| formula | space group | functional | remark | result |
|---|---|---|---|---|
| rhombohedral Zr<sub>2</sub>Hf<sub>2</sub>Y<sub>2</sub>As<sub>2</sub>SeO | R-3m | ML-r²SCAN+rVV10 | - | predicted energy band gap 0.0 eV |
| monoclinic ScCd<sub>2</sub>SbO<sub>6</sub> | P2<sub>1</sub>/c | ML-r²SCAN | - | high-frequency dielectric constant ε<sub>∞</sub> (r2SCAN) 4.5 |
| triclinic Ga<sub>8</sub>Cd<sub>7</sub>MgP<sub>8</sub>S<sub>8</sub> | P1 | ML-r²SCAN | - | modulus of rigidity 31 GPa |
| (102) tetragonal MnMoLaGe<sub>2</sub> surface | P4/nmm | ML-r²SCAN | - | WF 3.7 eV |
| GaAs0.75P0.25/InAs0.4375P0.5625 on GaAs(001) | - | ML-HSE06 + SOC | this method failed a lab check | barrier height for holes going from the first layer to the second layer -0.1 eV |
| amorphous Sn67Al24Mg9 oxide | - | ML-r²SCAN+rVV10 | a learned potential made the glass | formation energy per atom -2.1 eV/atom |
| triclinic N<sub>7</sub>H<sub>7</sub>Cl<sub>5</sub>Ta | P-1 | ML-r²SCAN+rVV10 | - | conduction-band effective mass 8 mₑ |
| cubic Cs2PtCl6(110)/rhombohedral BaTiO3(11-20) interface | - | ML-r²SCAN+rVV10 with HSE06 band edges | - | barrier height for holes going from the film to the substrate -1.0 eV |